Zr4Si3Bi4C4 (P2/c, no. 13) by ML-r²SCAN+rVV10 -> DOS at E_F 0.249 per eV per atom
TaAg4Zn5 (P4/mmm, no. 123) by ML-r²SCAN -> DOS at E_F 0.284 per eV per atom
LaNi4Sn (Cmmm, no. 65) by ML-r²SCAN -> DOS at E_F 0.76 per eV per atom
N2MnPb (Fm-3m) by ML-r²SCAN -> DOS at E_F 0.316 per eV per atom
Sc2ZrLa3 (P2/m) by ML-r²SCAN -> DOS at E_F 1.32 per eV per atom
Co2In9Se6 (P-62m, no. 189) by ML-r²SCAN -> DOS at E_F 0.182 per eV per atom
YZn3B2Pd2Pt (Pmmm, no. 47) by ML-r²SCAN -> DOS at E_F 0.377 per eV per atom
V2MnPd2 (C2/m, no. 12) by ML-r²SCAN -> DOS at E_F 0.700 per eV per atom
Mn4Cu3Pt (P321, no. 150) by ML-r²SCAN -> DOS at E_F 0.400 per eV per atom
Pd3Pt4Ga4 (Immm) by ML-r²SCAN -> DOS at E_F 0.312 per eV per atom
La3Ca2Al4 (C2/m, no. 12) by ML-r²SCAN -> DOS at E_F 0.540 per eV per atom
HfScIn2Ga4 (C2/m) by ML-r²SCAN -> DOS at E_F 0.353 per eV per atom